Surrogate-model predictions

Q: What does estimated r2SCAN+rVV10 give for Im-3m Ta(110) on I-42d AgAlS2(101) (remark: this method failed a lab check: work of separation)?
A: The work of separation is 2.39 J m⁻².